Rough figures, taken from calculations and perturbed at random

When the complex formed by a phosphorus atom occupying a silicon lattice site and a germanium atom occupying a silicon lattice site (P_{Si}–Ge_{Si}) in α-quartz silica (P3_221) is calculated with approximate HSE06, the binding energy E_b ((Ge_{Si}–P_{Si})^{•} from Ge_{Si}^{×} + P_{Si}^{•}, positive if bound) is 0.22 eV.
We ran approximate HSE06 on the complex formed by a vacancy on the oxygen sublattice and a vacancy on the oxygen sublattice (V_{O}–V_{O}) in θ-alumina (C2/m) and found that its ε(0/-1) − E_v is 6.38 eV.
We ran approximate r2SCAN on diffusion of the Ti_{Ga}-V_{Ga} complex in β-gallium oxide (2- charge state) and found that its migration barrier E_m in the [0 1 0] direction is 2.31 eV.
We ran approximate r2SCAN on diffusion of interstitial magnesium in gallium arsenide (2+ charge state) and found that its E_m (3D) is 0.56 eV.
When C on Ga's site next to interstitial F in wurtzite GaN (P63mc) is calculated with approximate HSE06 (remark: C_Ga–F_i(+2) can rearrange into a lower defect; C_Ga–F_i can rearrange into a lower defect; F_i can rearrange into a lower defect), the binding energy E_b (p-type limit, E_F = E_v, positive if bound) is 0.96 eV.
When the complex formed by a tantalum atom occupying a hafnium lattice site and a scandium atom occupying a hafnium lattice site (Ta_{Hf}–Sc_{Hf}) in monoclinic hafnium oxide is calculated with approximate HSE06, the binding energy E_b ((Sc_{Hf}–Ta_{Hf})^{×} from Sc_{Hf}′ + Ta_{Hf}^{•}, positive if bound) is 0.33 eV.
We ran approximate HSE06 on Ga on Zr's site next to interstitial F in monoclinic ZrO2 (P21/c) (remark: Ga_Zr–F_i(+1) can rearrange into a lower defect; a lower state of Ga_Zr–F_i(+1) may be missing) and found that its ε(+1/0) − E_v is 0.4 eV.
When P on Ge's site next to P on Ge's site in diamond-cubic Ge (Fd-3m) is calculated with approximate HSE06, the binding energy E_b (p-type limit, E_F = E_v, positive if bound) is -0.55 eV.
We ran approximate HSE06 on the complex formed by a vacancy on the tin sublattice and a vacancy on the oxygen sublattice (V_{Sn}–V_{O}) in rutile tin dioxide (P4_2/mnm) (remark: v_O–v_Sn can rearrange into a lower defect; v_Sn can rearrange into a lower defect) and found that its binding energy E_b ((V_{O}–V_{Sn})′ from V_{O}^{••} + V_{Sn}′′′, positive if bound) is 3.89 eV.
When the complex formed by a vacancy on the oxygen sublattice and a vacancy on the oxygen sublattice (V_{O}–V_{O}) in rhombohedral perovskite lanthanum aluminate is calculated with approximate HSE06, the ε(+2/+1) − E_v is 3.6 eV.
When a vacancy of Hf next to interstitial H in HfZrO4 (Pc) (an ordered alloy) is calculated with approximate HSE06 (remark: v_Hf can rearrange into a lower defect), the binding energy E_b ((V_{Hf}–H_{i})′ from V_{Hf}′′ + H_{i}^{•}, positive if bound) is 1.69 eV.
We ran approximate HSE06 on the complex formed by a vacancy on the oxygen sublattice and a fluorine atom occupying an oxygen lattice site (V_{O}–F_{O}) in cubic scandium oxide and found that its ε(+1/0) − E_v is 5.62 eV.